Surrogate-model predictions

With surrogate r2SCAN+rVV10, we obtain for LaRh (111) [Cmcm] on YGe (111) [Cmcm] a work of separation (WoS) of 1.9 J m-2.
Calculations on SrCN2 (01-12) [R-3m] on ZnO (11-20) [P63mc] with surrogate r2SCAN+rVV10 yield a work of separation (WoS) of 0.9 J m-2.
Calculations on RhSi (110) [P213] on NbGa3 (001) [I4/mmm] with surrogate r2SCAN+rVV10 yield a work of separation (WoS) of 2.9 J m-2.
Calculations on Pt3Sn (111) deposited on MgF2 (100) with surrogate r2SCAN+rVV10 (remark: this method failed a lab check: a work of adhesion's change between two substrates) yield an interfacial cleavage energy of 0.4 J m-2.
Calculations on ZrSi (010) [Cmcm] on KHoS2 (10-14) [R-3m] with surrogate r2SCAN+rVV10 (remark: this method failed a lab check: work of separation) yield a work of separation (WoS) of 0.7 J m-2.
Calculations on MgF2 (110) [P42/mnm] on In4Te3 (010) [Pnnm] with surrogate r2SCAN+rVV10 yield a work of separation (WoS) of 0.3 J m-2.
Calculations on La(111) on BN(110) (zinc blende structure) with surrogate r2SCAN+rVV10 (remark: this method failed its lab check) yield an interfacial cleavage energy of 1.8 J m-2.
With surrogate r2SCAN+rVV10, we obtain for Cu3Al (001) [Pmmn] on LiPd (0001) [P-6m2] a work of separation (WoS) of 3 J m-2.
With surrogate r2SCAN+rVV10, we obtain for R-3 ZnPtF6(01-12) on F-43m BAs(110) a work of separation (WoS) of 1.1 J m-2.
With surrogate r2SCAN+rVV10, we obtain for Au (110) [Fm-3m] on AgSbF6 (110) [Ia-3] (remark: this method failed a lab check: work of separation) a work of separation (WoS) of 0.7 J m-2.
Calculations on Ca (111) [Fm-3m] on V3Si (110) [Pm-3n] with surrogate r2SCAN+rVV10 yield a work of separation (WoS) of 2.2 J m-2.
Calculations on FeNi3 (100) [Pm-3m] on TiN (100) [Fm-3m] with surrogate r2SCAN+rVV10 yield a work of separation (WoS) of 2.5 J m-2.
With surrogate r2SCAN+rVV10, we obtain for CrO2 (110) [P42/mnm] on CdGeAs2 (110) [I-42d] (remark: this method failed a lab check: work of separation) a work of separation (WoS) of 0.9 J m-2.
Calculations on Cmcm TaB(010) on I4/mmm In(101) with surrogate r2SCAN+rVV10 yield a work of separation (WoS) of 3.2 J m-2.
With surrogate r2SCAN+rVV10, we obtain for Bi (0001) deposited on K-terminated KMgF3 (001) (remark: this method failed a lab check: a work of adhesion's change between two substrates) an interfacial cleavage energy of 0.2 J m-2.
With surrogate r2SCAN+rVV10, we obtain for PbS (100) [Fm-3m] on SrCl2 (110) [Fm-3m] a work of separation (WoS) of 0.4 J m-2.